Machine-learning estimates, not calculations

Task: estimate the ML-estimated r2SCAN+rVV10 result for a film of LiTl (110) on FeSe2 (001) (remark: this method failed a lab check: work of separation).
Answer: work of separation 1.3 J/m2

Task: estimate the ML-estimated r2SCAN+rVV10 result for a film of PdS (001) on CaHI (001).
Answer: work of separation 0.3 J/m2